These calculated values have been blurred a little, so none is exact

α-Al2O3, Ca_Al-Ti_Al pair by approximate HSE06 → binding energy for Ca_Al(-1) + Ti_Al(+1) → Ca_Al–Ti_Al(0) 0.68 eV
monoclinic HfO2, Ca_Hf-Si_Hf complex by approximate HSE06 (remark: the host may rearrange around Ca_Hf–Si_Hf(0); the host may rearrange around Ca_Hf(0)) → binding energy, neutral complex from neutral partners 0.84 eV
wurtzite GaN, V_Ga defect immediately neighbouring one Mn atom in place of a host Ga atom by approximate HSE06 → association energy for Mn_Ga(-1) + v_Ga(-1) → Mn_Ga–v_Ga(-2) 0.77 eV
silicon, complex of interstitial C and a C atom at an interstitial site by approximate HSE06 → binding energy of the complex formed via C_i(-1) + C_i(0) → C_i–C_i(-1) 2.52 eV
monoclinic ZrO2 [P21/c], vacancy of O next to a vacancy of Zr by approximate HSE06 (remark: the host may rearrange around v_O–v_Zr(0); the host may rearrange around v_Zr(0); v_Zr can rearrange into a lower defect) → neutral-state association energy 6.39 eV
rhombohedral LaAlO3, empty O lattice site next to the La vacancy by approximate HSE06 → binding energy (positive if they attract) (v_La(-3) + v_O(0) → v_La–v_O(-3)) -0.04 eV
hexagonal La2O3 [P-3m1], O_i interstitial beside a Ge_La substitution by approximate HSE06 (remark: some electrons of Ge_La–O_i(-5) may be the host's own; the host may rearrange around Ge_La–O_i(-5)) → binding energy of the complex formed via Ge_La(-3) + O_i(-2) → Ge_La–O_i(-5) -0.21 eV
4H-SiC, B substituting for Si next to the C monovacancy by approximate HSE06 → binding energy (positive if they attract) (B_Si(-1) + v_C(+1) → B_Si–v_C(0)) 1.99 eV
wurtzite AlN, Li on the Al sublattice as a nearest neighbour of O at a site normally held by N by approximate HSE06 → defect-pair binding energy for Li_Al(-1) + O_N(+1) → Li_Al–O_N(0) 1.63 eV
ZrSiO4 [I41/amd], La_Zr-P_Si complex by approximate HSE06 → binding energy (positive if they attract) (between neutral defects) 5.94 eV
cubic BAs [F-43m], nearest-neighbor pair of silicon substituting for boron and carbon substituting for arsenic by approximate HSE06 → binding energy of the pair in charge state 0 1.33 eV
β-Ga2O3, complex of a vacancy on the Ga sublattice and N substituting for O at nearest-neighbour separation by approximate HSE06 (remark: N_O–v_Ga(+1) can rearrange into a lower defect; N_O–v_Ga can rearrange into a lower defect; v_Ga(+1) can rearrange into a lower defect; the host may rearrange around v_Ga(+1); v_Ga can rearrange into a lower defect) → binding energy of the +1 complex 4.53 eV
zinc-blende GaAs [F-43m], Se on As's site next to Se on As's site by approximate HSE06 → association energy for Se_As(+1) + Se_As(+1) → Se_As–Se_As(+2) -0.87 eV
rutile GeO2, Al_Ge-Ga_Ge complex by approximate HSE06 (remark: the host may rearrange around Al_Ge–Ga_Ge(+1)) → binding energy associated with Al_Ge(0) + Ga_Ge(0) + h⁺ → Al_Ge–Ga_Ge(+1) 0.1 eV
HfSiO4 [I41/amd], B_Si-F_O complex by approximate HSE06 (remark: the host may rearrange around F_O(-1)) → energy gain upon B_Si(-1) + F_O(-1) → B_Si–F_O(-2) -0.64 eV
cubic Y2O3, silicon atom occupying an yttrium site next to substitutional silicon on the yttrium sublattice by approximate HSE06 (remark: the host may rearrange around Si_Y–Si_Y(+4)) → fixed-charge binding energy for Si_Y(+2) + Si_Y(+2) → Si_Y–Si_Y(+4) -0.25 eV
In0.5Ga0.5As, with In and Ga in alternate (001) planes (the real alloy is mostly random), nearest-neighbor pair of a missing Ga atom and the As vacancy by approximate HSE06 (remark: v_Ga can rearrange into a lower defect) → binding energy (positive if they attract) (v_As(+1) + v_Ga(-3) → v_As–v_Ga(-2)) 2.12 eV
quartz (SiO2) [P3221], N_O-N_O complex by approximate HSE06 → pair binding energy (N_O(-1) + N_O(0) → N_O–N_O(-1)) 0.72 eV
β-Si3N4, B at a Si site next to the N vacancy by approximate HSE06 (remark: B_Si–v_N(-4) can rearrange into a lower defect; the host may rearrange around B_Si–v_N(-4); B_Si–v_N(-4) may not be converged) → binding energy (positive if they attract) (B_Si(-1) + v_N(-3) → B_Si–v_N(-4)) -1.92 eV
rutile SnO2 [P42/mnm], nearest-neighbor pair of a missing Sn atom and F in place of one O atom by approximate HSE06 (remark: the host may rearrange around F_O–v_Sn(+1); F_O–v_Sn can rearrange into a lower defect; v_Sn(0) can rearrange into a lower defect; the host may rearrange around v_Sn(0); v_Sn can rearrange into a lower defect) → binding energy of the complex formed via F_O(+1) + v_Sn(0) → F_O–v_Sn(+1) 1.52 eV
diamond-cubic Ge [Fd-3m], nearest-neighbour configuration of the Ga_Ge substitutional defect and P substituting for Ge by approximate HSE06 → binding energy with pair and constituents neutral 1.86 eV
zinc-blende SiGe, complex of Sn replacing a Ge atom and a vacancy on the Ge site, an ordered alloy by approximate HSE06 (remark: Sn_Ge–v_Ge(0) can rearrange into a lower defect; Sn_Ge(0) can rearrange into a lower defect; v_Ge(0) can rearrange into a lower defect) → energy lowering upon pairing, Sn_Ge(0) + v_Ge(0) → Sn_Ge–v_Ge(0) 0.31 eV
alpha-CaF2, La on Ca's site next to a vacancy of Ca by approximate HSE06 (remark: the host may rearrange around v_Ca(0)) → binding energy with pair and constituents neutral 7.83 eV
Hf0.5Zr0.5O2 in hafnia's polar orthorhombic form, with Hf and Zr in alternate (001) planes, Ga_Hf-Sr_Hf complex by approximate HSE06 (remark: the host may rearrange around Ga_Hf–Sr_Hf(0)) → neutral-state association energy 1.48 eV